- Si3B3As2PC3 in P3m1: ML-r²SCANh high-frequency relative permittivity 8.0
- Sr2Ni(PO4)2 in C2/m: ML-r²SCAN and HSE06 high-frequency relative permittivity 2.73
- Be19SiS19 in P3: ML-DFT-r2SCAN electronic contribution to the dielectric constant from r2SCAN 5.38
- Ge1 Mg1 O4 Zn1 in P4_122, tetragonal: ML-DFT-r2SCAN electronic contribution to the dielectric constant from r2SCAN 3.55